Ca2LuIn2GaO8 [Pmc21] by ML-HSE06 hybrid DFT → volume 12.6 Å³ per atom
Al3CoO6 [P-1, No. 2] by ML-r²SCANh → volume 9.08 Å³ per atom
Cd3HfO4F2 [P2_1/m, No. 11] by ML-HSE06 hybrid DFT → volume 13.9 Å³ per atom
Ta4TiI4 [P4/ncc, No. 130] by ML-r²SCAN+rVV10 → volume 27.4 Å³ per atom
Cu4YbP10 [R3m] by ML-r2SCAN meta-GGA → volume 17.6 Å³ per atom
AuZnHfF6 [Fmmm, No. 69] by ML-r2SCAN meta-GGA → volume 15.3 Å³ per atom
Zr3MoC4 [Pm-3m, No. 221] by ML-DFT (PBEsol) → volume 12.0 Å³ per atom
Ni2SbSe8 [Pna2_1, No. 33] by ML-r²SCAN+rVV10 → volume 22.0 Å³ per atom
Ca2AgCuTe2F2 [P-4m2, No. 115] by ML-r2SCAN meta-GGA → volume 20.1 Å³ per atom
La2Be2SbPO2 [R3m, No. 160] by ML-HSE06 hybrid DFT → volume 18.1 Å³ per atom
ScWMoN4 [Pmn2_1, No. 31] by ML-r2SCAN meta-GGA → volume 10.9 Å³ per atom
La2Ag6AuZn [C2/m, No. 12] by ML-r2SCAN meta-GGA → volume 22.2 Å³ per atom